Surrogate-model predictions

Ti(0001) on Sr-ended SrSnO3(010) (orthorhombic perovskite structure) by surrogate r²SCAN+rVV10 (remark: this method failed a lab check: a work of adhesion's change between two substrates) → work of separation W$_{sep}$ 1.8 J/m^2
Im$\bar{3}$m W(110) grown on R$\bar{3}$m BaSiF$_{6}$(10$\bar{1}$0) by surrogate r²SCAN+rVV10 (remark: this method failed a lab check: work of separation) → work of separation W$_{sep}$ 0.4 J/m^2